# A fitted model's guesses for real and hypothetical materials

1. Li6TaNbTe8 (P-1): ML-r²SCAN and r²SCAN+rVV10 electronic permittivity 8.4
2. Pd2Se3 (R-3c): ML-r2SCAN predicted band gap 0.00 eV
3. non-crystalline H-C (42 at.% C, balance H, ρ = 1.715 g/cm³): ML-r²SCAN+rVV10 (remark: a learned potential made the glass) formation energy -0.02 eV/atom
4. non-crystalline tellurium hafnium yttrium oxynitride (Hf/(Te+Hf+Y) = 0.25, Y/(Te+Hf+Y) = 0.08, N/(N+O) = 0.45): ML-r2SCAN (remark: a learned potential made the glass) static dielectric constant 21.0
5. bilayer AgI2Br: ML-r²SCAN+rVV10 (remark: this method failed a lab check) work of separation 0.251 J/m²
6. In0.125Al0.8125Ga0.0625As0.1875P0.8125/gallium arsenide heterojunction on AlAs0.9375Sb0.0625(001): ML-HSE06 + SOC (remark: this method failed a lab check) electron barrier from the first layer into the second 0.06 eV
7. Ti2Sb2O7 (P3121): ML-r²SCAN+U predicted band gap 3.08 eV
8. ZrSi (Pnma), silicon–zirconium anti-site defect pair, charge: 0: ML-r2SCAN energy to exchange two nearby atoms 5.86 eV
9. amorphous Ti56Ta44 oxynitride with 20% N: an ML model of a learned potential density 5.78 g/cm³
10. MgV2Te2O10 (P-1): ML-HSE06 predicted band gap 3.20 eV
11. BaCl2·H2O (Pnma): ML-HSE06 electronic permittivity 2.79
12. amorphous SiO2/HfO2 with an oxide layer of 75% Ge and 25% Ca: ML-r2SCAN (remark: a learned potential made the glass; this method failed a lab check; the HfO2 is largely crystalline) threshold shift -0.295 V